P3121 GeO2(10-10) on Pnnm OsAs2(001) was studied in ML-r2SCAN+rVV10 with HSE06 band edges, where its valence band offset E_v(film) − E_v(substrate) equals -3.10 eV.